Estimates, from a fitted model

# ML-estimated Debye temperature [K]; ML-estimated formation enthalpy [eV per atom]
NdBaPO 267, -2.40
cubic TaCFe<sub>2</sub> (#225) 441, -0.26
Te<sub>8</sub>O 149, -0.15
Sr<sub>2</sub>PdSb<sub>2</sub> 217, -1.00
YCo<sub>3</sub>Ga 354, -0.37
HfSiC 500, -0.68
Co<sub>3</sub>Sb<sub>14</sub> 252, -0.07
Tm2SiNi2Pd3 278, -0.85
Cr3As 430, -0.25
Sr2Mg2ZnAs2O2 342, -1.82
YV6Ge6 520, -0.46
Bi<sub>4</sub>Rh<sub>3</sub>Yb<sub>3</sub> 176, -0.72
CsMgF3 324, -3.56
SnAs3Ru4 335, -0.30
Zr<sub>2</sub>Ni<sub>0.91</sub>Fe<sub>0.09</sub> 227, -0.35
Nb<sub>5</sub>GaGe<sub>2</sub> 418, -0.46